# Output of a DFT surrogate

When LaYCo2Sn3W3O15 (P1, no. 1) is calculated with ML-r2SCAN, the E_form is -2.20 eV per atom.

We ran ML-r2SCAN on amorphous Ta0.58Al0.22Mg0.2O1.98 (remark: a learned potential made the glass) and found that its formation energy is -2.98 eV per atom.

When Lu3MgTi6Cd2C6 (P3m1) is calculated with ML-r2SCAN, the shear modulus μ is 74 GPa.

We ran ML-r2SCAN on the (112) surface of Mg5SSe4 (I4/mmm) and found that its surface energy σ is 0.49 J/m^2.

We ran ML-r2SCAN on the La13Bi11O24Te12 (122) surface (Amm2, no. 38) and found that its surface energy σ is 0.68 J/m^2.

When Zn0.5Cd0.5Se/In0.8125Ga0.1875As0.6875P0.3125 on InP(001) is calculated with ML-HSE06 + SOC (remark: this method failed a lab check), the barrier height for holes going from Zn0.5Cd0.5Se to In0.8125Ga0.1875As0.6875P0.3125 is -0.74 eV.

When KNbO3/SrZrO3 on SrHf0.25Ti0.75O3(001) is calculated with an ML model of a dielectric-dependent hybrid + SOC (remark: this method failed a lab check), the barrier height for electrons going from KNbO3 to SrZrO3 is 2.58 eV.

We ran ML-HSE06 on Ga3CoO6 (P2, no. 3) and found that its predicted VBM–CBM gap is 4.02 eV.